Machine-learning estimates, not calculations

| crystal | symmetry | case | method | remark | result |
|---|---|---|---|---|---|
| m-HfO2 | - | nearest-neighbor N_{O}–Na_{Hf} pair | ML-predicted hybrid DFT (HSE06) | shallow levels aren't counted | trap level Et − Ev (2-/4-) 2.9 eV |
| beta-Ga2O3 | C2/m | Li on Ga's site next to interstitial N | ML-predicted hybrid DFT (HSE06) | shallow levels aren't counted | trap level Et − Ev (0/-) 2.33 eV |
| 4H-SiC | P63mc | interstitial Cu next to interstitial Ni | ML-hybrid DFT (HSE06) | shallow levels aren't counted | trap level Et − Ev (+/0) 2.38 eV |
| c-In2O3 | - | nearest-neighbor Ca_{In}–Ca_{In} pair | ML-estimated hybrid DFT (HSE06) | shallow levels aren't counted | trap level Et − Ev (0/-) 1.18 eV |
| ceria (CeO2) | - | nearest-neighbor Ga_{O}–Cu_{i} pair | ML-estimated hybrid DFT (HSE06) | shallow levels aren't counted | trap level Et − Ev (6+/4+) 1.57 eV |
| zircon-type ZrSiO4 | - | nearest-neighbor B_{Si}–W_{Si} pair | ML-predicted hybrid DFT (HSE06) | shallow levels aren't counted | trap level Et − Ev (2-/3-) 6.24 eV |
| A-type La2O3 | - | nearest-neighbor F_{O}–Mg_{La} pair | surrogate hybrid DFT (HSE06) | shallow levels aren't counted | trap level Et − Ev (+/0) 0.64 eV |
| O1 Zn1 | - | nearest-neighbor Li_{i}–Mn_{i} pair | surrogate hybrid DFT (HSE06) | shallow levels aren't counted | trap level Et − Ev (2+/+) 1.66 eV |
| As1 Ga1 | - | nearest-neighbor I_{As}–H_{i} pair | ML-predicted hybrid DFT (HSE06) | shallow levels aren't counted | trap level Et − Ev (3+/+) 0.01 eV |
| α-quartz SiO2 | P3_221, #154 | nearest-neighbor Ag_{Si}–Nb_{Si} pair | surrogate hybrid DFT (HSE06) | shallow levels aren't counted | trap level Et − Ev (-/2-) 3.54 eV |
| alpha-Al2O3 | - | nearest-neighbor Ca_{Al}–Hf_{Al} pair | ML-predicted hybrid DFT (HSE06) | shallow levels aren't counted | trap level Et − Ev (2+/+) 0.31 eV |
| c-BN | - | nearest-neighbor Ga_{N}–V_{N} pair | surrogate hybrid DFT (HSE06) | shallow levels aren't counted | trap level Et − Ev (2-/3-) 5.62 eV |
| ordered Hf0.5Zr0.5O2 | Pc, #7 | nearest-neighbor Co_{i}–O_{i} pair, chemically ordered alloy | ML-predicted hybrid DFT (HSE06) | shallow levels aren't counted | trap level Et − Ev (-/2-) 4.46 eV |
| beta-Si3N4 | - | nearest-neighbor La_{Si}–O_{i} pair | ML-hybrid DFT (HSE06) | shallow levels aren't counted | trap level Et − Ev (0/-) 1.39 eV |